# Neural-network predictions for known or invented materials (not simulated directly)

Within ML-r²SCAN, Zn4Au2Pd [Imm2] is found to have an absorption cross section per unit volume of a small sphere in water from 700 to 1350 nm of 2.57 μm²/μm³. PdY7S5 [Cmcm] was studied in ML-r²SCAN, where its second-order elastic constant C44 equals 39.1 GPa.